Ga4Zn (I4/m)
functional: ML-DFT (r2SCAN)
interband ε2 (1 eV): 47

Ca2MgSr (P4mm)
functional: ML-DFT (r2SCAN)
interband ε2 (1 eV): 17

C5Nb2Sn5Ti6 (P4mm)
functional: ML-r2SCAN+rVV10
interband ε2 (1 eV): 29

Y2CoNiC (P4/mmm)
functional: ML-DFT (r2SCAN)
interband ε2 (1 eV): 24

Al4Hf3Pt2ScZn2 (Amm2)
functional: ML-DFT (r2SCAN)
interband ε2 (1 eV): 36

ScSn6Ti8V (P4_2)
functional: ML-DFT (r2SCAN)
interband ε2 (1 eV): 31

AcBa2Te3 (Immm)
functional: ML-r2SCAN+rVV10
interband ε2 (1 eV): 0.8

B2Ni6Sn5 (R-3)
functional: ML-DFT (r2SCAN)
interband ε2 (1 eV): 35